# Learned estimates of DFT results for real and hypothetical materials (not calculations)

ML-r2SCAN+rVV10 predicts that rhombohedral La8AsTe3S3 (space group #166) has a states at Fermi level with spin-orbit coupling of 0.412 per eV per atom.